amorphous HfO2-La2O3-TiO2-Al2O3 (molar ratio 66.7:12.5:14.3:6.5)
functional: ML-r²SCAN
remark: a learned potential made the glass
zero-frequency dielectric constant: 20.1

NaErO2 (space group C2/c), C on O's site
functional: ML-HSE
remark: further charges may be stable; 4f levels left out
ε(0/1−) − E_v: 3.59 eV

BaRu2Zn2 (space group I4/mmm), (110) surface
functional: ML-r²SCAN
work function φ: 3.20 eV

Rb2CaGeO4 (space group I-4)
functional: ML-HSE
heat of formation: -2.07 eV per atom

CaZrCu4 (space group Immm)
functional: ML-r²SCAN
shear modulus: 30.9 GPa

Al(100) slab (space group P4_132)
functional: ML-r²SCAN
specific surface energy: 0.96 J m-2

Ca4Al3Cu2P3Se18 (space group C2/c)
functional: ML-r²SCAN
remark: without LO-TO splitting
top zone-centre optical mode: 465 cm⁻¹

BaAg8Zn4 (space group I4/mmm)
functional: ML-r²SCAN
predicted bandgap: 0.00 eV

B10H14As2O6S2 (space group P2_1/c)
functional: ML-r²SCAN+rVV10
m_h*: 4.7 m0

GaC2N3 (space group P6_322), pair of C_N and N_C antisite defects, charge: 0
functional: ML-r²SCAN+rVV10
site-exchange energy for two neighboring atoms: 1.73 eV

FeCdO3 (space group R3)
functional: ML-r²SCAN, quasi-harmonic to first order
r2SCAN-calculated average linear thermal expansivity at T = 300 K: 8.8 ppm/K

Al2In8Ga3As3P10 (space group P-1)
functional: ML-HSE
predicted bandgap: 1.62 eV

Sc2Se3 (space group Fddd), neutral Se vacancy, Se-rich
functional: ML-r²SCAN
E_form: 3.77 eV

PdCr6(14-50) slab (space group R-3)
functional: ML-r²SCAN
specific surface energy: 2.13 J m-2

HgTiTeO6 (space group C2/c), at 300 kelvin
functional: ML-r²SCAN
isotopically pure lattice thermal conductivity: 3.5 W m-1 K-1

Cu2HgSiTe4 (space group Pmn2_1)
functional: ML-r²SCAN
ε_∞: 12.6